Surrogate-model predictions

3C-SiC, nearest-neighbor Ca_{Si}–V_{C} pair by estimated HSE06 (remark: shallow levels aren't counted) -> (+/0) charge transition level below the CBM 1.66 eV
alpha-Al2O3 (R-3c), Fe on Al's site next to interstitial H by estimated HSE06 (remark: shallow levels aren't counted) -> (2+/+) charge transition level below the CBM 7.41 eV
ZnO, nearest-neighbor Ag_{Zn}–Ni_{Zn} pair by ML-HSE06 (remark: shallow levels aren't counted) -> (2+/+) charge transition level below the CBM 2.45 eV
bixbyite Sc2O3, nearest-neighbor Al_{Sc}–Sn_{Sc} pair by ML-predicted HSE06 (remark: shallow levels aren't counted) -> (2+/+) charge transition level below the CBM 5.43 eV